In place of calculations or measurements, all entries below give a machine-learned model's estimate of what the named method would yield. Some random noise has been added.

Turning to Ag on the Si sublattice adjacent to an extra S atom between lattice sites in silicon (remark: all defects neutral), the ML-estimated HSE06 defect-defect binding energy amounts to 1.7 eV.
When Ta at a site normally held by W with an extra H atom between lattice sites as its nearest neighbour in bulk 2H-WSe2 is treated with ML-estimated HSE06, the neutral binding energy (referenced to the two isolated neutral defects, positive if pairing is favoured) is 2.11 eV.
The ML-estimated HSE06 functional places the binding energy (energy released when two neutral defects form a neutral pair) for the Fe_i defect and Te at a site normally held by O on neighbouring sites in CeO2 (Fm-3m) at -0.1 eV.
Going by ML-estimated r2SCAN, the relaxed interfacial work of separation for Pd(111) on polar orthorhombic hafnia-type HfO2(210) with 1.1e15 atoms/cm² of H between them (remark: not checked against measurements) should be 0.5 J/m².
Q: What is the ML-estimated r2SCAN+rVV10 relaxed work of separation for the Co(0001)/HfO2(001) (tetragonal zirconia structure) stack with Cl impurities at 3.1e14 cm⁻² between the layers (remark: this method failed a lab check: a work of adhesion's change between two substrates)? A: 0.3 J/m².
ML-estimated r2SCAN+rVV10 interfacial work of separation for the interface between Au(111) and TiO2-ended SrTiO3(001) (cubic perovskite structure) containing Mg at a coverage of 0.92 ML (remark: this method failed a lab check: a work of adhesion's change between two substrates): 1.5 J/m2.
Q: What is the ML-estimated HSE06 capture energy (drop in energy on adding one neutral interstitial to the neutral cluster) for the H interstitial bound to the dopant-decorated vacancy Sb4V in silicon? A: 0.9 eV.
In the case of one Au atom in place of a host Si atom paired with Au substituting for Ge at nearest-neighbour distance in SiGe, ordered as zinc blende (the real alloy is random), the pair stabilization energy (energy saved by combining two neutral defects into a neutral complex) from ML-estimated HSE06 is 0.5 eV.
Entry for a single O interstitial adjacent to the P-on-O substitution in θ-Al2O3: ML-estimated HSE06 neutral complex binding energy = about 2.5 eV.
